Estimated by a model fitted to DFT

Calculations on AuSn(10-10) (P6<sub>3</sub>/mmc) covered by Pd<sub>3</sub>Te<sub>2</sub>(021) (Cmcm) with ML-r2SCAN+rVV10 yield a work of separation of 1.66 J/m2.
Calculations on TeO<sub>2</sub>(110) (P4<sub>1</sub>2<sub>1</sub>2) covered by MgAl<sub>2</sub>Se<sub>4</sub>(0001) (R-3m) with ML-r2SCAN+rVV10 yield a work of separation of 0.18 J/m2.
With ML-r2SCAN+rVV10, we obtain for R-3m CuAlO2(01-12) on Pnma BeAl2O4(100) a work of separation of 1.24 J/m2.
Calculations on Ni<sub>3</sub>Se<sub>2</sub>(10-11) (R32) covered by TaN(10-10) (P-62m) with ML-r2SCAN+rVV10 yield a work of separation of 2.42 J/m2.
With ML-r2SCAN+rVV10, we obtain for MoN(10-11) (P6<sub>3</sub>mc) covered by Cu<sub>3</sub>Al(021) (Pmmn) a work of separation of 2.99 J/m2.
With ML-r2SCAN+rVV10, we obtain for Pnnm PtO2(100) on P-4m2 InGaSb2(112) [zincblende (110)] a work of separation of 2.17 J/m2.
Calculations on Hf<sub>3</sub>Te<sub>2</sub>(001) (I4/mmm) covered by TaB(111) (Cmcm) with ML-r2SCAN+rVV10 yield a work of separation of 1.06 J/m2.
With ML-r2SCAN+rVV10, we obtain for Co(0001) (P6<sub>3</sub>/mmc) covered by NdSb(100) (Fm-3m) a work of separation of 2.27 J/m2.